| compound | symmetry | theory | elastic constant (C44) [GPa] |
|---|---|---|---|
| Zr3Cd4 | I4/mmm | ML-r²SCAN | 60.6 |
| NaGaCr4Se8 | F-43m | ML-r2SCAN and HSE06 | 31.9 |
| Sm2Zn2Pb | P4/mbm | ML-r²SCAN | 50.3 |
| GaTi4N2S | P-6m2 | ML-r²SCAN | 135.5 |
| PbBiOF3 | P4/nmm | ML-r²SCAN | 21.2 |
| LaHfPt2Al | I-4m2 | ML-r²SCAN | 21.5 |
| Ba3BiO5 | P63/mcm | ML-r2SCAN+rVV10 | 30.3 |
| La2ZrAu3Ga4 | P-4m2 | ML-r²SCAN | 41.3 |
| LiMg2ScSe4 | I-42m | ML-r2SCAN+rVV10 and r2SCAN | 15.9 |
| La2Cu2Ge | C2/c | ML-r²SCAN | 24.4 |
| Y3Co2Mg | P4/mmm | ML-r²SCAN | 40.4 |
| Hf2Al2C3Bi | R-3m | ML-r²SCAN | 38.3 |
| MgZrYRh | Imm2 | ML-r²SCAN | 36.4 |
| BaYCuS3 | Cmcm | ML-r2SCAN+rVV10 | 13.4 |
| LiTa4V6In3O27 | P21/m | ML-r²SCAN | 38.2 |
| Hf3Mn4Si4 | Immm | ML-r²SCAN | 100.4 |
| BaMgHg | Fd-3m | ML-r²SCAN | 12.7 |
| LiRhO2 | P63/mmc | ML-r²SCAN | 30.6 |
| LaCo2Ni | R3m | ML-r²SCAN | 8.6 |
| Mg2Y3MoS8 | R-3m | ML-r²SCAN | 26.5 |
| GaB3Rh2O8 | P4122 | ML-r²SCAN | 100.5 |
| IrSc2 | I41/a | ML-r²SCAN | 27.0 |
| ScIr5Al4 | P4/mmm | ML-r²SCAN | 118.7 |
| Ca8Se5P | I-4 | ML-r²SCAN | 23.0 |